Learned estimates of DFT results for known or invented materials (not simulated directly).

## AlGeO4 (space group I41md)
ML-DFT-r2SCAN results
dip position in the reflection spectrum: 547 nm

## FeBr$_{2}$·4H$_{2}$O (space group P2$_{1}$/c, No. 14)
ML-r2SCAN+U shifted to the HSE06 gap results
refractive index n (λ → ∞): 1.66

## CrFeAuAl$_{2}$ (space group Cmcm, No. 63)
ML-DFT-r2SCAN results
B/G ratio: 2.00

## Y$_{5}$NiIr$_{2}$ (space group Pbam, No. 55)
ML-DFT-r2SCAN results
smallest eigenvalue of the unscreened plasma frequency tensor: 2.07 eV

## Ti$_{6}$Ir$_{7}$Al$_{16}$ (space group Fm$\bar{3}$m, No. 225)
ML-DFT-r2SCAN results
solar absorptance α$_{s}$ (opaque): 45.1 %

## Ho(OH)$_{2}$Br (space group P2$_{1}$/m, No. 11)
ML-r2SCAN+rVV10 shifted to the HSE06 gap results
refractive index at 589 nm: 1.91

## Rh$_{3}$AlC (space group Pm$\bar{3}$m, No. 221)
ML-DFT-r2SCAN results
cohesive energy: 5.86 eV per atom

## calcium fluorobromide (CaBrF) (space group P4/nmm, No. 129)
ML-DFT-r2SCAN results
phonon free energy F$_{ph}$(100 K): 31.2 meV atom⁻¹